Approximate values from a learned model for real and hypothetical materials

BaEr₂PtO₅ [Pnma] by ML-r²SCAN => effective mass of holes 3.5 mₑ
Y3Al6Zn2CoC3 [Pm] by ML-r²SCAN => estimated E_gap 0.00 eV